Machine-learning estimates, not calculations

the trinickel silicide (111)/cobalt disilicide (111) interface was studied in ML-predicted r2SCAN+rVV10, where its interface separation energy equals 3.57 J/m².
the gold(111)/tetragonal molybdenum dioxide (001) interface was studied in ML-predicted r2SCAN+rVV10, where its interface separation energy equals 1.45 J/m².
CoAl(110) on MoSi2(101) (molybdenum disilicide structure) was studied in ML-predicted r2SCAN+rVV10 (remark: this method has passed no lab check, and failed one on pairs that react), where its work of interfacial separation per unit area equals 4.18 J/m².
Within ML-predicted r2SCAN+rVV10, the magnesium(0001)/calcium molybdate (101) interface (remark: this method failed a lab check: work of separation) is found to have an interface separation energy of 0.64 J/m².
Within ML-predicted r2SCAN+rVV10, Fm-3m Ag(111) on Pm-3m ZrIr3(111) is found to have an interface separation energy of 3.23 J/m².
Fd-3m HfMo2(110) on P42/n Zr3Si(100) was studied in ML-predicted r2SCAN+rVV10, where its interface separation energy equals 4.4 J/m².
Within ML-predicted r2SCAN+rVV10, the iridium oxide (100)–chromium(110) interface (remark: this method has passed no lab check, and failed one on pairs that react) is found to have a work of interfacial separation per unit area of 4.79 J/m².
Cmcm TaB(010) on Pnnm Zr2Se(010) was studied in ML-predicted r2SCAN+rVV10, where its interface separation energy equals 3.95 J/m².
the palladium disulfide (001)/molybdenum diselenide (0001) interface was studied in ML-predicted r2SCAN+rVV10, where its interface separation energy equals 0.36 J/m².
the Co2FeGa(111)/gallium arsenide (111)A interface was studied in ML-predicted r2SCAN+rVV10 (remark: this method failed a lab check: work of separation), where its interface separation energy equals 2.93 J/m².
Within ML-predicted r2SCAN+rVV10, the ruthenium diboride (210)–zirconium(0001) interface (remark: this method has passed no lab check, and failed one on pairs that react) is found to have a work of interfacial separation per unit area of 4.66 J/m².
the hafnium nitride (100)/strontium fluoride (110) interface was studied in ML-predicted r2SCAN+rVV10 (remark: this method failed a lab check: work of separation), where its interface separation energy equals 0.91 J/m².